According to ML-r²SCAN, a TiZn₃/c-BN (001) Schottky contact has an interface energy E_int of 3.12 J m-2.
At the ML-r2SCAN+rVV10 level, KRbMg3Hg3Br14 (P64) shows an estimated electronic band gap of 2.71 eV.
According to ML-r2SCAN+rVV10, monolayer GaS on Ag(100) has a Wad (unrelaxed) of 0.47 J m-2.
According to ML-r2SCAN+rVV10 with HSE06 band edges, Co(0001) on NaCl(110) (rock salt structure) has a Schottky barrier to the conduction band of 2.52 eV.
According to ML-r²SCAN, the (001) surface of C12H12N4O7 (P21) has an ionisation energy of 6.04 eV.
According to ML-r²SCAN, MgLu on an a-ZrO₂ substrate (remark: a learned potential made the glass) has a W_sep (unrelaxed) of 3.64 J m-2.
At the ML-r2SCAN+rVV10 with HSE06 band edges level, an AlAs (110)/LiBr (110) heterostructure shows an Ev(film) - Ev(substrate) of 2.82 eV.
According to ML-HSE06 with spin–orbit coupling, the junction between GaAs and Ga₀.₈₇₅In₀.₁₂₅P (substrate: GaAs(001)) (remark: this method failed a lab check) has an Ev(first layer) - Ev(second layer) of 0.32 eV.